## PbSnGa2V4 (No. 8), (010) surface plane
ML-r²SCAN+rVV10 results
γ_surf: 1.45 J/m²

## Ca2Mg7Cd7O16 (P4/mmm), at 300 K
ML-DFT (r2SCAN) results
isotopically pure κph: 5.6 W/(m·K)

## cubic CoSi (111) contact on PbFCl-type BaHCl (001)
ML-r²SCAN+rVV10 with HSE06 band edges results
remark: this method failed a lab check
Ec − EF at the interface: 2.00 eV

## scheelite-type HfGeO4, Sc_i
an ML model of the study of a defect (r²SCAN, against HSE06's band edges) results
remark: further charges may be stable
mid-gap defect formation energy in the most favourable chemical-potential limit: 5.06 eV

## P-4m2 AlInP2(112) [zincblende (110)] on Fd-3m Ge(100)
ML-r²SCAN+rVV10 results
remark: this method failed a lab check
interfacial work of separation: 1.43 J/m²

## La2Gd2In6Ni3Sb (No. 8)
ML-DFT (r2SCAN) results
G: 38.6 GPa

## PrIn7Se20 (Cm), Se on In's site
ML-DD-RSH-CAM results
remark: further charges may be stable; 4f levels left out
charge-state transition level (0/−) referenced to the VBM: 0.80 eV

## Gd5Si3/Ge (110) Schottky contact
ML-DFT (r2SCAN) results
interface energy: -0.72 J/m²

## Ga0.6875In0.3125As–Al0.125Ga0.875As0.4375Sb0.5625 heterointerface on GaAs(001)
ML-HSE06 with spin–orbit coupling results
remark: this method failed a lab check
valence band discontinuity ΔEv (positive if higher in In0.3125Ga0.6875As): -0.54 eV

## Al (No. 194), dilute Ir impurity
ML-DFT (r2SCAN) results
heat of solution ΔH_sol from the pure element: -2.19 eV

## BaMg6Zn2 (No. 123)
ML-DFT (r2SCAN) results
compression modulus: 36.0 GPa

## Rh (Fm-3m), dilute Ge solute
ML-DFT (r2SCAN) results
heat of solution ΔH_sol from the pure element: -0.80 eV